Machine-learning estimates, not calculations

Calculations on a Li–Lu defect pair (Li_i–Lu_B) in h-BN (P63/mmc, #194) with surrogate hybrid DFT (HSE06) (remark: shallow levels aren't counted) yield an ε(0/-1) − Ev of 4.92 eV.
With surrogate hybrid DFT (HSE06), we obtain for a Sb–Nb defect pair (Sb_In–Nb_In) in bixbyite In2O3 (remark: shallow levels aren't counted) an ε(+4/+3) − Ev of 2.31 eV.
With estimated hybrid DFT (HSE06), we obtain for a N–Be defect pair (N_i–Be_C) in cubic diamond (C) (remark: shallow levels aren't counted) an ε(+2/+1) − Ev of 0.55 eV.
With estimated hybrid DFT (HSE06), we obtain for a Si–F defect pair (Si_C–F_Si) in 4H-SiC (P63mc, #186) (remark: shallow levels aren't counted) an ε(+2/+1) − Ev of 0.44 eV.
Calculations on a Ni–Cu defect pair (Ni_i–Cu_i) in monoclinic HfO2 with estimated hybrid DFT (HSE06) (remark: shallow levels aren't counted) yield an ε(+5/+4) − Ev of 0.64 eV.
With ML-hybrid DFT (HSE06), we obtain for an O–Be defect pair (O_i–Be_Si) in zinc-blende SiGe (an ordered alloy) (remark: shallow levels aren't counted) an ε(0/-2) − Ev of 0.06 eV.
Calculations on a Li–vacancy defect pair (Li_i–V_P) in InP with ML-estimated hybrid DFT (HSE06) (remark: shallow levels aren't counted) yield an ε(+2/0) − Ev of 0.79 eV.
Calculations on a Mo–I defect pair (Mo_Ga–I_P) in GaP with surrogate hybrid DFT (HSE06) (remark: shallow levels aren't counted) yield an ε(+1/-1) − Ev of 2.13 eV.
Calculations on a Mg–Ca defect pair (Mg_Zn–Ca_In) in InGaZnO4 (P2/m, #10) (an ordered alloy) with ML-estimated hybrid DFT (HSE06) (remark: shallow levels aren't counted) yield an ε(0/-1) − Ev of 0.43 eV.
Calculations on a Sb–Re defect pair (Sb_Zn–Re_Zn) in ZnSe with estimated hybrid DFT (HSE06) (remark: shallow levels aren't counted) yield an ε(+1/0) − Ev of 1.63 eV.
Calculations on a Zr–Si defect pair (Zr_Al–Si_O) in alpha-Al2O3 with estimated hybrid DFT (HSE06) (remark: shallow levels aren't counted) yield an ε(+7/+5) − Ev of 1.07 eV.
Calculations on a Mg–Hf defect pair (Mg_Ge–Hf_Ge) in rutile GeO2 with ML-hybrid DFT (HSE06) (remark: shallow levels aren't counted) yield an ε(+1/0) − Ev of 0.13 eV.
Calculations on a Cl–F defect pair (Cl_i–F_O) in monoclinic Ga2O3 with ML-hybrid DFT (HSE06) (remark: shallow levels aren't counted) yield an ε(+1/0) − Ev of 2.66 eV.
Calculations on a Se–Fe defect pair (Se_N–Fe_Al) in AlN with ML-predicted hybrid DFT (HSE06) (remark: shallow levels aren't counted) yield an ε(0/-1) − Ev of 5.49 eV.
With surrogate hybrid DFT (HSE06), we obtain for a Sn–Se defect pair (Sn_Si–Se_N) in β-Si3N4 (remark: shallow levels aren't counted) an ε(+1/-1) − Ev of 3.19 eV.
With ML-estimated hybrid DFT (HSE06), we obtain for Cl on Ge's site next to interstitial Cr in diamond-cubic Ge (Fd-3m) (remark: shallow levels aren't counted) an ε(0/-1) − Ev of 0.72 eV.
Calculations on a Mn–Ca defect pair (Mn_i–Ca_Ga) in GaN with estimated hybrid DFT (HSE06) (remark: shallow levels aren't counted) yield an ε(+2/+1) − Ev of 1.23 eV.
Calculations on a Sb–S defect pair (Sb_Zr–S_O) in monoclinic ZrO2 with ML-estimated hybrid DFT (HSE06) (remark: shallow levels aren't counted) yield an ε(-1/-2) − Ev of 5.19 eV.
Calculations on As on O's site next to Be on Y's site in cubic Y2O3 (Ia-3) with ML-estimated hybrid DFT (HSE06) (remark: shallow levels aren't counted) yield an ε(+2/0) − Ev of 2.56 eV.
Calculations on a H–W defect pair (H_i–W_Ca) in fluorite CaF2 with estimated hybrid DFT (HSE06) (remark: shallow levels aren't counted) yield an ε(+3/+1) − Ev of 4.24 eV.
With surrogate hybrid DFT (HSE06), we obtain for Be on Si's site next to Sn on Si's site in α-quartz SiO2 (P3221) (remark: shallow levels aren't counted) an ε(+1/0) − Ev of 0.2 eV.
With ML-estimated hybrid DFT (HSE06), we obtain for a Cr–S defect pair (Cr_i–S_As) in GaAs (remark: shallow levels aren't counted) an ε(+1/0) − Ev of 1.24 eV.
With surrogate hybrid DFT (HSE06), we obtain for a Ca–Be defect pair (Ca_La–Be_Al) in rhombohedral LaAlO3 (R-3c, #167) (remark: shallow levels aren't counted) an ε(+2/+1) − Ev of 0.11 eV.
Calculations on a Hf–Fe defect pair (Hf_Zn–Fe_Zn) in zinc-blende ZnS (F-43m, #216) with ML-estimated hybrid DFT (HSE06) (remark: shallow levels aren't counted) yield an ε(+1/0) − Ev of 2.64 eV.